Within ML-r²SCAN, monoclinic Mg14Fe3TePd20 in C2/m, monoclinic is found to have an ω_p,max of 3.79 eV.
Cr2Ni5Ru in P-31c was studied in ML-r²SCAN, where its ω_p,max equals 3.40 eV.